# Estimates from a network trained on simulations for known or invented materials (not calculations)

Calculations on MgRh₅Zr₆ (space group P3̄, trigonal) with ML-r2SCAN meta-GGA yield an absorptive part of the interband relative permittivity at 1.5 eV of 25.0.